Machine-learning estimates, not calculations

When a film of ZrB12 (100) on Tb (10-10) is calculated with estimated r2SCAN+rVV10, the work per unit area to separate the interface into two free surfaces is 4.17 J m-2.

When a film of ScAl3 (111) on Ti2O (0001) is calculated with estimated r2SCAN+rVV10, the work per unit area to separate the interface into two free surfaces is 3.86 J m-2.

When a film of TaSb2 (001) on Pd7Se4 (010) is calculated with estimated r2SCAN+rVV10, the work per unit area to separate the interface into two free surfaces is 2.97 J m-2.

When P-6m2 WC(10-11) on Pm-3m TmMg(110) is calculated with estimated r2SCAN+rVV10, the work per unit area to separate the interface into two free surfaces is 3.34 J m-2.

We ran estimated r2SCAN+rVV10 on a film of NbSi2 (10-11) on CoPt (100) and found that its work per unit area to separate the interface into two free surfaces is 4.52 J m-2.

When a film of MoB2 (10-14) on LiNbO2 (0001) is calculated with estimated r2SCAN+rVV10 (remark: this method failed a lab check: work of separation), the work per unit area to separate the interface into two free surfaces is 1.05 J m-2.

When a film of Re (0001) on PaIr3 (100) is calculated with estimated r2SCAN+rVV10, the work per unit area to separate the interface into two free surfaces is 5.04 J m-2.

When a film of Zr (10-11) on NiSb (10-11) is calculated with estimated r2SCAN+rVV10, the work per unit area to separate the interface into two free surfaces is 3.76 J m-2.

When a film of Ti2Se (010) on Al4C3 (0001) is calculated with estimated r2SCAN+rVV10 (remark: this method failed a lab check: work of separation), the work per unit area to separate the interface into two free surfaces is 1.78 J m-2.

When Pm-3m TmAu(100) on Pm-3m RbGeI3(100) is calculated with estimated r2SCAN+rVV10 (remark: this method failed a lab check: work of separation), the work per unit area to separate the interface into two free surfaces is 1.76 J m-2.

When Ni (001) deposited on NaCl (110) is calculated with estimated r2SCAN+rVV10 (remark: this method failed a lab check: a work of adhesion's change between two substrates), the reversible work per unit area to separate the interface into two free surfaces is 0.74 J m-2.

We ran estimated r2SCAN+rVV10 on a film of TiB (101) on Mg2NF (101) (remark: this method failed a lab check: work of separation) and found that its work per unit area to separate the interface into two free surfaces is 1.97 J m-2.